Learned estimates of DFT results

We ran ML-r2SCAN on GeSiF6 (C2/c) and found that its estimated band gap is 6.03 eV. When Gd2Hf3In3Co7Rh3 (Pmm2) is calculated with ML-r2SCAN, the estimated band gap is 0.00 eV. We ran ML-r2SCAN on Ti6SnBi2 (P-62m) and found that its estimated band gap is 0.00 eV. When Nb8AsS (P4mm) is calculated with ML-r2SCAN, the estimated band gap is 0.00 eV. We ran ML-r2SCAN+rVV10 on EuSnAs (P4/nmm) and found that its estimated band gap is 0.00 eV. We ran ML-r2SCAN on Ba3Ta4Tc5O23 (Imma) and found that its estimated band gap is 1.04 eV. When CoSnIr4S8 (P212121) is calculated with ML-r2SCAN+rVV10, the estimated band gap is 0.38 eV. We ran ML-r2SCAN on LiLaYTaO6 (Pc) and found that its estimated band gap is 4.74 eV. When Ca6Mg3Sc7Cr6O27 (Cmmm) is calculated with ML-r2SCAN, the estimated band gap is 0.00 eV. When Zn3Hf2O7 (Cmc2_1) is calculated with ML-r2SCAN0, the estimated band gap is 6.04 eV. When YSc3Nb4O12 (R-3) is calculated with ML-r2SCAN+rVV10, the estimated band gap is 1.04 eV. We ran ML-r2SCAN on Zr5P2 (C2/c) and found that its estimated band gap is 0.00 eV.